Estimates, from a fitted model

ML-estimated static dielectric constant ε_s:
La2MgSnO5.95S0.05, 20.4
Sr2CuO4, 16.0
Cu4MoN4O, 10.4
Pr11Sr2H7O22, 22.8
K2PdO1.4S0.6, 9.2
CaMnS2, 12.2
Na2Al2Sb2O7, 8.3
ErPdTaO6, 18.1
Tb3Sc3Si2O13, 13.5
LaCr0.9Mg0.1O3, 22.8
Sr2Ru0.26Sm0.74O4, 19.6
In0.8Y0.2N, 13.9
BaH4C4SO4, 5.8
TbTiNbO6, 28.3
Al0.8B0.2N, 9.7
CsNbCrO6 (space group No. 227), 14.0
Mn2O8W3, 13.3
HoGeNbO6, 18.7
Sr3Al2Br2O5, 10.3
La0.3Ca0.7MnO3, 30.1
Y2MoGe3O12, 13.7
KVMoO6, 10.9
NaBS2O8, 5.2
Cs2H4Pt(N2O5)2, 4.97